# Surrogate-model predictions for known or invented materials (not calculations)

Calculations on InP covered by amorphous Si0.6Al0.4O1.1N0.47 with ML-r2SCAN with hybrid band edges (remark: a learned potential made the glass; this method failed a lab check) yield a conduction band lineup (Si0.6Al0.4O1.1N0.47 measured from InP) of 3.51 eV.
With ML-r2SCAN with hybrid band edges, we obtain for Si covered by amorphous Sm0.8Ta0.2O1.7 (remark: a learned potential made the glass; this method failed a lab check; 4f levels left out) a conduction band lineup (Sm0.8Ta0.2O1.7 measured from Si) of 1.62 eV.
Calculations on 4H-SiC covered by amorphous Hf0.8Ge0.2O1.22N0.52 with ML-r2SCAN with hybrid band edges (remark: a learned potential made the glass; this method failed a lab check) yield a conduction band lineup (Hf0.8Ge0.2O1.22N0.52 measured from 4H-SiC) of 0.30 eV.
Calculations on InP covered by amorphous Al0.6Y0.4O1.5 with ML-r2SCAN with hybrid band edges (remark: a learned potential made the glass; this method failed a lab check) yield a conduction band lineup (Al0.6Y0.4O1.5 measured from InP) of 2.72 eV.
With ML-r2SCAN with hybrid band edges, we obtain for Ge7Sn covered by amorphous Al0.9Si0.1O1.33N0.15 (remark: a learned potential made the glass; this method failed a lab check) a conduction band lineup (Al0.9Si0.1O1.33N0.15 measured from Ge7Sn) of 3.13 eV.
With ML-r2SCAN with hybrid band edges, we obtain for Ge covered by amorphous Si0.7Ti0.3O2 (remark: a learned potential made the glass; this method failed a lab check) a conduction band lineup (Si0.7Ti0.3O2 measured from Ge) of 2.54 eV.
With ML-r2SCAN with hybrid band edges, we obtain for amorphous Zr0.8Ca0.2O1.8 on SiGe3 (remark: a learned potential made the glass; this method failed a lab check) a conduction band lineup (Zr0.8Ca0.2O1.8 measured from SiGe3) of 2.05 eV.
With ML-r2SCAN with hybrid band edges, we obtain for GaN covered by amorphous P0.8La0.2O2.3 (remark: a learned potential made the glass; this method failed a lab check) a conduction band lineup (P0.8La0.2O2.3 measured from GaN) of 4.62 eV.
Calculations on Ge covered by amorphous Si0.9Sc0.1O1.95 with ML-r2SCAN with hybrid band edges (remark: a learned potential made the glass; this method failed a lab check) yield a conduction band lineup (Si0.9Sc0.1O1.95 measured from Ge) of 4.41 eV.
With ML-r2SCAN with hybrid band edges, we obtain for SiGe covered by amorphous Si0.7Er0.3O1.85 (remark: a learned potential made the glass; this method failed a lab check; 4f levels left out) a conduction band lineup (Si0.7Er0.3O1.85 measured from SiGe) of 2.97 eV.
With ML-r2SCAN with hybrid band edges, we obtain for GaN covered by amorphous Ge0.9Al0.1O1.95 (remark: a learned potential made the glass; this method failed a lab check) a conduction band lineup (Ge0.9Al0.1O1.95 measured from GaN) of 1.10 eV.
With ML-r2SCAN with hybrid band edges, we obtain for In2AsP covered by amorphous Al0.9Si0.1O1.33N0.15 (remark: a learned potential made the glass; this method failed a lab check) a conduction band lineup (Al0.9Si0.1O1.33N0.15 measured from In2AsP) of 3.25 eV.
Calculations on 4H-SiC covered by amorphous Lu0.6Sn0.4O1.7 with ML-r2SCAN with hybrid band edges (remark: a learned potential made the glass; this method failed a lab check) yield a conduction band lineup (Lu0.6Sn0.4O1.7 measured from 4H-SiC) of -0.95 eV.
Calculations on GaN covered by amorphous Sc2O3 with ML-r2SCAN with hybrid band edges (remark: a learned potential made the glass; this method failed a lab check) yield a conduction band lineup (Sc2O3 measured from GaN) of 1.66 eV.
With ML-r2SCAN with hybrid band edges, we obtain for SiGe covered by amorphous Be2La2O5 (remark: a learned potential made the glass; this method failed a lab check) a conduction band lineup (Be2La2O5 measured from SiGe) of 2.57 eV.
Calculations on 4H-SiC covered by amorphous Ge0.8Ga0.2O1.38N0.35 with ML-r2SCAN with hybrid band edges (remark: a learned potential made the glass; this method failed a lab check) yield a conduction band lineup (Ge0.8Ga0.2O1.38N0.35 measured from 4H-SiC) of -0.38 eV.
With ML-r2SCAN with hybrid band edges, we obtain for amorphous HfSiO4 on monolayer MoS2 (remark: a learned potential made the glass; this method failed a lab check) a conduction band lineup (HfSiO4 measured from MoS2) of 2.54 eV.
Calculations on InP covered by amorphous Ti0.8Ge0.2O2 with ML-r2SCAN with hybrid band edges (remark: a learned potential made the glass; this method failed a lab check) yield a conduction band lineup (Ti0.8Ge0.2O2 measured from InP) of 1.51 eV.
With ML-r2SCAN with hybrid band edges, we obtain for 4H-SiC covered by amorphous Ca0.6Al0.4S1.2 (remark: a learned potential made the glass; this method failed a lab check) a conduction band lineup (Ca0.6Al0.4S1.2 measured from 4H-SiC) of 0.52 eV.
Calculations on single-layer MoTe2 covered by amorphous Be0.8Hf0.2O2 with ML-r2SCAN with hybrid band edges (remark: a learned potential made the glass; this method failed a lab check) yield a conduction band lineup (Be0.8Hf0.2O2 measured from MoTe2) of 2.16 eV.
Calculations on GaN covered by amorphous LaScO3 with ML-r2SCAN with hybrid band edges (remark: a learned potential made the glass; this method failed a lab check) yield a conduction band lineup (LaScO3 measured from GaN) of 1.73 eV.
Calculations on GaN covered by amorphous BaZnO2 with ML-r2SCAN with hybrid band edges (remark: a learned potential made the glass; this method failed a lab check) yield a conduction band lineup (BaZnO2 measured from GaN) of 0.61 eV.
With ML-r2SCAN with hybrid band edges, we obtain for GaN covered by amorphous Hf0.8B0.2O1.9 (remark: a learned potential made the glass; this method failed a lab check) a conduction band lineup (Hf0.8B0.2O1.9 measured from GaN) of 2.20 eV.
Calculations on single-layer MoS2 covered by amorphous Al0.8Ba0.2O1.4 with ML-r2SCAN with hybrid band edges (remark: a learned potential made the glass; this method failed a lab check) yield a conduction band lineup (Al0.8Ba0.2O1.4 measured from MoS2) of 3.05 eV.